Properties predicted by machine learning for materials that may not exist (not simulated directly)

Task: estimate the ML-r2SCAN meta-GGA result for Sc3Ta2Ti2Nb3Rh30 (#6).
Answer: stiffness coefficient c66 120.9 GPa

Task: estimate the ML-r2SCAN meta-GGA result for FePdAs4 (#10).
Answer: stiffness coefficient c66 122.9 GPa